# Properties predicted by machine learning (not first-principles results)

We ran ML-r2SCAN+rVV10 on a P6₃/mmc Mg(0001)/Fm3̄m PbSe(100) stack (remark: this method failed a lab check) and found that its work per unit area to separate the interface into two free surfaces is 0.66 J/m2.

When a dilute P solute in Re [P63/mmc] is calculated with ML-r²SCAN, the dissolution energy from the elemental solute is 0.73 eV.

When amorphous SiO2/HfO2 with an oxide layer of 75% W and 25% Ta is calculated with ML-r²SCAN (remark: a learned potential made the glass; this method failed a lab check; the HfO2 is largely crystalline), the shift in threshold voltage is -0.216 V.

When GdZr₆TaO₁₆ [I4̄m2, No. 119] is calculated with ML-r²SCAN, the shear modulus is 56 GPa.

When a (001)-oriented AlB₃S₆ surface [I4₁/amd, No. 141] is calculated with ML-r²SCAN, the ionisation energy is 5.91 eV.

We ran ML-r²SCAN on Sc₂Rh₆Ge [Fm3̄m, No. 225] and found that its shear modulus is 80 GPa.

When a Fm3̄m Rh(100)/P6₃/mmc MoTe₂(0001) stack is calculated with ML-r2SCAN+rVV10 (remark: this method failed a lab check), the work per unit area to separate the interface into two free surfaces is 1.79 J/m2.

We ran ML-r2SCAN+rVV10 with HSE06 band edges on the I4₁/amd In₂S₃(001)/Pna2₁ ZnGeN₂(010) heterojunction and found that its valence-band edge of In₂S₃ above that of ZnGeN₂ is -0.06 eV.

We ran ML-HSE on the V_P defect in Ca₂MgP₂ [Cmc2₁, No. 36] (remark: further charges may be stable) and found that its trap level Et − Ev (+/0) is 1.94 eV.

When CaYMnNiF₁₀ [C2, No. 5] is calculated with ML-r2SCAN+U, the estimated E_gap is 1.76 eV.

We ran ML-r²SCAN on a dilute Cu dopant in 3C-metallic silver and found that its dissolution energy from the elemental solute is 0.42 eV.

We ran ML-r2SCAN+rVV10 on bilayer CaB2O2H10 (remark: this method failed a lab check) and found that its energy per unit area required to separate the layers is 0.304 J/m2.

When the neutral V_O defect in Sr₅Sn₃O₁₁ [C2/m, No. 12] (O-rich) is calculated with ML-HSE, the defect formation enthalpy ΔHf is 4.38 eV.

When the a-ZrO₂/GaPb interface, with 7 O/nm² at the interface is calculated with ML-r²SCAN (remark: a learned potential made the glass), the unrelaxed work of adhesion is 2.88 J/m2.

We ran ML-RPBE on the (010) surface of BiInTe3 [Cmc21] and found that its E_ads of COOH (RPBE) is 0.96 eV.

When the (100) surface of Cs2MgS3 [P21/c] is calculated with ML-r2SCAN+rVV10, the ionisation energy is 3.58 eV.

When ScSiSe₃ [R3̄, No. 148] is calculated with ML-r2SCAN+rVV10, the hole effective mass is 1.31 m_e.

When glassy Al₀.₅₉K₀.₂Bi₀.₁₁Zr₀.₁O₁.₃₅ is calculated with ML-r²SCAN (remark: a learned potential made the glass), the zero-frequency dielectric constant is 10.2.

We ran ML-HSE06 with spin–orbit coupling on the SiGe (Ge content 15.625%)/ZnMgSe (Zn content 87.5%) interface on a (001) Si₀.₃₄₃₇₅Ge₀.₆₅₆₂₅ substrate (remark: this method failed a lab check) and found that its conduction-band edge of Zn₀.₈₇₅Mg₀.₁₂₅Se above that of Si₀.₈₄₃₇₅Ge₀.₁₅₆₂₅ is 0.46 eV.

When glassy Te₀.₈Ge₀.₁₄Zr₀.₀₆O₂ is calculated with ML-r2SCAN with HSE06's shift (remark: a learned potential made the glass; this method failed a lab check), the estimated Tauc band gap is 3.67 eV.

When Ti₂CuSn [P4/mmm, No. 123] is calculated with ML-r²SCAN, the plasma energy ħω_p is 3.41 eV.

We ran ML-r²SCAN on a (131)-oriented Ta₃BiN surface [Cmcm, No. 63] and found that its vacuum work function is 3.94 eV.

When Al₃AsTe₃ [Pmm2, No. 25] is calculated with ML-r2SCAN+rVV10, the me* is 0.35 m_e.

When MgSnTeO₆ [P3̄1c, No. 163] is calculated with ML-r2SCAN+U, the me* is 0.34 m_e.

We ran ML-r2SCAN+rVV10 on In₂₃Se₂₈ [Cm, No. 8] and found that its bulk modulus B0 is 28.2 GPa.

When Pnma CaZrO3(010) on Fd-3m Si(100) is calculated with ML-r2SCAN+rVV10 with HSE06 band edges, the valence-band edge of CaZrO₃ above that of Si is -3.72 eV.

When boron bismuthide (BBi) [Cmme, No. 67] is calculated with ML-r2SCAN+rVV10, the estimated E_gap is 0.00 eV.

When the R3̄m RbDyO₂(0001)/P6₃/mmc WSe₂(0001) heterojunction is calculated with ML-r2SCAN+rVV10 with HSE06 band edges (remark: 4f levels left out), the valence-band edge of RbDyO₂ above that of WSe₂ is 0.38 eV.

We ran ML-TASK on In₃AsSe₃ [Cm, No. 8] and found that its estimated E_gap is 1.15 eV.

We ran ML-r²SCAN on the (010) surface of SnGeTeSe [Cm] and found that its surface energy is 0.26 J/m2.

We ran ML-r2SCAN with hybrid band edges on amorphous Al0.9Tb0.1O1.5 on GaN (remark: a learned potential made the glass; this method failed a lab check; 4f levels left out) and found that its conduction band discontinuity (Al₀.₉Tb₀.₁O₁.₅ relative to GaN) is 2.45 eV.

When amorphous Se43Mg32Sc25 oxide is calculated with ML-r²SCAN (remark: a learned potential made the glass), the estimated Eg (with band tails) is 3.43 eV.